Estimated by a model fitted to DFT

{"formula": "Ca4Sb2O (001) on a BaNiO3 (11-20) substrate", "xc": "ML-r2SCAN+rVV10", "W_sep [J/m2]": 1.3}
{"formula": "Ni3P (110) on a CaZn2As2 (0001) substrate", "xc": "ML-r2SCAN+rVV10", "remark": "this method failed a lab check: work of separation", "W_sep [J/m2]": 1.5}
{"formula": "Nb3B4 (101) on a TaS3 (10-1) substrate", "xc": "ML-r2SCAN+rVV10", "W_sep [J/m2]": 2.3}
{"formula": "I4/mmm TiAl3(001) on I-4 Zr3Te(110)", "xc": "ML-r2SCAN+rVV10", "W_sep [J/m2]": 3.8}
{"formula": "Pm-3m NbO(100) on I-42d CdSiAs2(110)", "xc": "ML-r2SCAN+rVV10", "remark": "this method failed a lab check: work of separation", "W_sep [J/m2]": 2.1}
{"formula": "K (110) bonded to SrSnO3 (001)", "xc": "ML-r2SCAN+rVV10", "remark": "this method failed a lab check: a work of adhesion's change between two substrates", "W_sep [J/m2]": 1.4}
{"formula": "Pt2Te3 (0001) on a NiPS3 (001) substrate", "xc": "ML-r2SCAN+rVV10", "remark": "this method failed a lab check: work of separation", "W_sep [J/m2]": 0.3}
{"formula": "Ni3Sn4 (20-1) on a TiB2 (10-11) substrate", "xc": "ML-r2SCAN+rVV10", "W_sep [J/m2]": 2.7}
{"formula": "Ca (110) on a HfIr3 (111) substrate", "xc": "ML-r2SCAN+rVV10", "W_sep [J/m2]": 2.6}
{"formula": "Mo3Ga (110) on a K2Te (110) substrate", "xc": "ML-r2SCAN+rVV10", "remark": "this method failed a lab check: work of separation", "W_sep [J/m2]": 1.1}
{"formula": "TaC (100) on a Ta2C (0001) substrate", "xc": "ML-r2SCAN+rVV10", "W_sep [J/m2]": 4.1}
{"formula": "CuAu (101) bonded to β-gallia-structured Ga2O3 (010)", "xc": "ML-r2SCAN+rVV10", "remark": "this method failed a lab check: a work of adhesion's change between two substrates", "W_sep [J/m2]": 1.4}
{"formula": "V8N (110) on a Pd (100) substrate", "xc": "ML-r2SCAN+rVV10", "W_sep [J/m2]": 5.5}
{"formula": "Pm-3m HfIr3(100) on P-3m1 Ti2O(0001)", "xc": "ML-r2SCAN+rVV10", "W_sep [J/m2]": 6.9}
{"formula": "Nb5Ge3 (110) on an OsAl2 (101) substrate", "xc": "ML-r2SCAN+rVV10", "remark": "this method failed a lab check: work of separation", "W_sep [J/m2]": 3.8}
{"formula": "CsF (110) on a SrZnO2 (001) substrate", "xc": "ML-r2SCAN+rVV10", "W_sep [J/m2]": 1.1}
{"formula": "Fm-3m Au(110) on Pm-3m YbPd(110)", "xc": "ML-r2SCAN+rVV10", "W_sep [J/m2]": 2.8}
{"formula": "C2/c Pd5B2(201) on Pnnm Pd2B(010)", "xc": "ML-r2SCAN+rVV10", "W_sep [J/m2]": 3.3}
{"formula": "CrO2 (101) on a SrAu2O4 (110) substrate", "xc": "ML-r2SCAN+rVV10", "remark": "this method failed a lab check: work of separation", "W_sep [J/m2]": 2.8}
{"formula": "bcc W (111) on a PdGa (111) substrate", "xc": "ML-r2SCAN+rVV10", "W_sep [J/m2]": 4.3}
{"formula": "P63mc BeO(11-20) on Fm-3m Mg2Si(110)", "xc": "ML-r2SCAN+rVV10", "W_sep [J/m2]": 0.4}
{"formula": "Fm-3m Au(100) on P6222 TaGe2(10-11)", "xc": "ML-r2SCAN+rVV10", "W_sep [J/m2]": 2.5}
{"formula": "Ga (010) bonded to MoB2 (10−14)", "xc": "ML-r2SCAN+rVV10", "remark": "this method has passed no lab check, and failed one on pairs that react", "W_sep [J/m2]": 2.6}
{"formula": "Cmcm NaAlF4(010) on P2/c ScNbO4(110)", "xc": "ML-r2SCAN+rVV10", "W_sep [J/m2]": 1.1}